According to ML-r2SCAN+rVV10 shifted to the HSE06 gap, Cs4Br2ClF (Cm) has an index of refraction at 589 nm of 1.62. According to ML-r2SCAN shifted to the HSE06 gap + spin-orbit coupling, Mg3CdO4 (P-43m) has an index of refraction at 589 nm of 1.83. According to ML-r2SCAN+U shifted to the HSE06 gap, triclinic InCo4CaO7 (#1) has an index of refraction at 589 nm of 2.36. At the ML-r2SCAN+rVV10 shifted to the HSE06 gap level, K3Sr3AlP4 (Pbcn) shows an index of refraction at 589 nm of 2.84. According to ML-r2SCAN shifted to the HSE06 gap, monoclinic chromium sesquiselenide (Cr2Se3) (#11) has an index of refraction at 589 nm of 3.92. According to ML-r2SCAN+U shifted to the HSE06 gap, tetragonal MnCeLi2O4 (#119) has an index of refraction at 589 nm of 2.30. At the ML-r2SCAN shifted to the HSE06 gap level, orthorhombic NaN3S4 (#61) shows an index of refraction at 589 nm of 2.22. At the ML-r2SCAN+rVV10 shifted to the HSE06 gap level, orthorhombic Mg3LaAs3 (#58) shows an index of refraction at 589 nm of 3.86. At the ML-r2SCAN+rVV10 shifted to the HSE06 gap level, trigonal GdHBrI (#164) shows an index of refraction at 589 nm of 2.20. According to ML-r2SCAN+rVV10 shifted to the HSE06 gap, monoclinic C8H16N2S4 (#14) has an index of refraction at 589 nm of 1.88. According to ML-r2SCAN shifted to the HSE06 gap, isokite (CaMgPO4F) has an index of refraction at 589 nm of 1.61. According to an ML model of an independent-particle absorption spectrum (r2SCAN, shifted to HSE06's gap), tetragonal Tl5AgSe8 (#111) has an index of refraction at 589 nm of 3.36.